crystal  space group  case  theory  remark  result
beta-tellurium trioxide  -  I substituting for Te  ML-r2SCAN with HSE06 band edges  further charges may be stable  ε(0/1+) − E_v 1.4 eV
Pd2CuNi3Al3  P-62m, No. 189  -  ML-r2SCAN  -  compression modulus 175 GPa
K2PtTe3O12  R-3m, No. 166  -  ML-HSE06  -  ε_∞ 3.7
AlZn2Sn3  C2/c, No. 15  -  ML-r2SCAN  -  electron-phonon resistivity at 300 K 17 micro-ohm cm
amorphous (Mg0.91Ca0.09)O  -  -  ML-r2SCAN  a learned potential made the glass  static dielectric constant 10
MoIn5  P6_322, No. 182  In vacancy diffusion, path: the easiest  ML-r2SCAN on a learned potential's paths  -  migration barrier 0.5 eV
AgCuInGaTe4  I-4, No. 82  Ir substituting for In  ML-HSE06  further charges may be stable  ε(1−/0) − E_v 0.6 eV
RaMn2Sb2  I222  -  ML-r2SCAN+rVV10  -  shear modulus of elasticity 23 GPa
Na3Mg2NbWN6  Cc, No. 9  -  ML-r2SCAN  without LO-TO splitting  highest Γ-point phonon frequency 923 cm-1
NiPt17S36  P2/m, No. 10  -  ML-r2SCAN+rVV10  -  formation energy -0.4 eV atom⁻¹
Al2Te  Pbcn, No. 60  Al vacancy diffusion, path: the easiest  ML-r2SCAN on a learned potential's paths  -  migration barrier 0.6 eV
LiInS  P4/nmm, No. 129  -  ML-HSE06  -  estimated band-gap energy 0.4 eV
ordered Ga0.5Al0.5SiAs  P3m1, No. 156  Ru substituting for As  ML-DD-RSH-CAM  further charges may be stable  ε(1−/0) − E_v 0.7 eV
Pd(001) on a Si-terminated CoSi(111) (FeSi type) substrate  -  -  ML-r2SCAN+rVV10  this method failed a lab check  work of separation 4.0 J m-2
monolayer PbI2 on ZrSiS  -  -  ML-r2SCAN+rVV10  -  unrelaxed interfacial cleavage energy 0.2 J m-2
Cd7Po3PI5  C2/m, No. 12  -  ML-r2SCAN+rVV10  -  average electron effective mass 0.18 m_0
amorphous (Si0.56Zr0.26Ti0.18)O2  -  -  ML-r2SCAN  a learned potential made the glass  estimated gap with tail states 3.4 eV
Sr4CSN2O2F4  P6_3/mmc, No. 194  -  ML-r2SCAN  -  shear modulus of elasticity 24 GPa
indium fluoride (InF3)  P-3c1, No. 165  (10-12) surface plane, from the bulk band edges  ML-HSE06  -  ionization potential 12.1 eV
CaCoInO4  Pnma, No. 62  -  ML-r2SCAN  -  compression modulus 173 GPa
LaNi2Sn  R-3m, No. 166  Ni–Sn antisite pair, charge: 0  ML-r2SCAN  -  site-exchange energy for two neighboring atoms 1.6 eV
V3SnO2F7  C2/c, No. 15  -  ML-HSE06  -  ε_∞ 3.5
Ca8Ni8FeBi7  Imm2, No. 44  -  ML-HSE06  -  estimated band-gap energy 0.0 eV
Cs4U(SCN)8  P4/n, No. 85  -  ML-r2SCAN  -  r2SCAN-calculated ε_inf 3.0
Cs4TlBr5  I4, No. 79  -  ML-r2SCAN+rVV10  -  average electron effective mass 0.8 m_0
TiCoSn5  P4/mmm, No. 123  (1 1 2) surface plane  ML-r2SCAN  -  E_ad of H using r²SCAN -0.2 eV
LaNi3/AlP(001) interface  -  -  ML-r2SCAN with HSE06 band edges  this method failed a lab check  n-type barrier height 0.4 eV
Be12TcOsPd10  Cmmm, No. 65  neutral missing Be atom, Be-rich regime  ML-r2SCAN  -  E_f 1.2 eV
orthorhombic bismuth vanadate  -  vanadium on the Bi site, Δμ at the growth limit of lowest defect ΔH_f  ML-r2SCAN with HSE06 band edges  further charges may be stable  formation energy for E_F in the middle of the band gap 1.5 eV
Ti5Mn4Rh  P4/mmm, No. 123  (2 0 1) surface plane  ML-r2SCAN  -  workfunction 3.8 eV
Zr2TiNC  P4/mmm, No. 123  -  ML-r2SCAN  -  estimated band-gap energy 0.0 eV
CoAl(110) on a MgF2(101) (rutile type) substrate  -  -  ML-r2SCAN+rVV10 with HSE06 band edges  -  n-type barrier height 3.1 eV